Output of a DFT surrogate for real and hypothetical materials.

When SrMo(PO4)2 (P-1) is calculated with ML-r2SCAN+U, the enthalpy of formation is -2.65 eV/atom.

We ran ML-DFT (r2SCAN) on Ca₂GeO₄(110) (Pbam) (from the bulk band edges) and found that its ionization energy is 4.22 eV.